Mg₂CuAu₈ (Immm, #71); ML-r²SCAN; predicted energy gap 0.0 eV
MgAlCoPt (I4mm, #107); ML-r²SCAN; predicted energy gap 0.0 eV
NaCo₅Se₈ (C2/m, #12); ML-r²SCAN; predicted energy gap 0.0 eV
Na2CaMgSn5Se9 (P-1); ML-r2SCAN+rVV10; predicted energy gap 0.6 eV
LaMg₃InAs₄ (R3m, #160); ML-r2SCAN+rVV10; predicted energy gap 0.7 eV
YAl₂In₄Cu₉Sn₂O₁₈ (C2, #5); ML-r²SCAN; predicted energy gap 1.0 eV
WReGa (P4/nmm); ML-r²SCAN; predicted energy gap 0.0 eV
La₃Ga₃Ni₇Pd (Pm, #6); ML-r²SCAN; predicted energy gap 0.0 eV
Li₂Be₂O₃ (C2/c, #15); ML-r²SCAN; predicted energy gap 7.0 eV
BiHf5Si5BO24 (Imm2); ML-r2SCAN+rVV10; predicted energy gap 1.1 eV
Pb2Hf5N4 (P-3m1); ML-r2SCAN+rVV10; predicted energy gap 0.0 eV
BiSb₃Pt₄Se₁₂O₃₂ (Cmce, #64); ML-r²SCAN; predicted energy gap 1.6 eV
RhScCr₂ (P4/mmm, #123); ML-r²SCAN; predicted energy gap 0.0 eV
Si₇Ni₁₂GePt₁₆ (C2/m, #12); ML-r²SCAN; predicted energy gap 0.0 eV
GaGe₂AsSe₉ (P-1, #2); ML-r2SCAN+D4; predicted energy gap 1.4 eV
KAgSe2 (P21/c); ML-r2SCAN+rVV10; predicted energy gap 0.9 eV
Ga₂Al₂Si₄TeSe₃ (P2/m, #10); ML-r2SCAN+rVV10; predicted energy gap 1.1 eV
Nd₃AsO₃ (C2/m, #12); ML-r²SCAN (remark: 4f levels left out); predicted energy gap 1.2 eV
Ta₆Ga₁₅Ni₃₅RuPt₇ (Pbam, #55); ML-r²SCAN; predicted energy gap 0.0 eV
NbCu₂Te₂ (Pnma, #62); ML-r²SCAN; predicted energy gap 0.0 eV
Cs₃NaPu₂O₉ (I2₁3, #199); ML-r²SCAN; predicted energy gap 1.8 eV
Mn₃InCu₅GeRh (I-42m, #121); ML-r²SCAN; predicted energy gap 0.0 eV
VRhPt₁₄ (P4/mmm, #123); ML-r²SCAN; predicted energy gap 0.0 eV
ordered Mg₀.₇₅Cd₀.₂₅Se (R-3, #148); ML-r2SCAN+rVV10; predicted energy gap 2.4 eV